These calculated values have been blurred a little, so none is exact

Task: estimate the approximate hybrid DFT (HSE06) result for C on N's site next to O on N's site in h-BN in P63/mmc.
Answer: binding energy (positive if they attract) (C_N(-1) + O_N(+1) → C_N–O_N(0)) 1.23 eV

Task: estimate the approximate hybrid DFT (HSE06) result for Zr on Si's site next to interstitial F in alpha-quartz SiO2 in P3221 (remark: Zr_Si–F_i can rearrange into a lower defect; F_i can rearrange into a lower defect).
Answer: binding energy (positive if they attract) (Zr_Si(0) + F_i(0) → Zr_Si–F_i(0)) 1 eV

Q: What does approximate hybrid DFT (HSE06) give for Sb on Sn's site next to Zn on Sn's site in rutile SnO2 in P42/mnm?
A: The binding energy (positive if they attract) (Sb_Sn(+1) + Zn_Sn(0) → Sb_Sn–Zn_Sn(+1)) is 0.56 eV.

Q: What does approximate hybrid DFT (HSE06) give for the aluminum vacancy adjacent to silicon at the aluminum position in aluminium nitride (remark: v_Al can rearrange into a lower defect)?
A: The binding energy (positive if they attract) (between neutral defects) is 5.12 eV.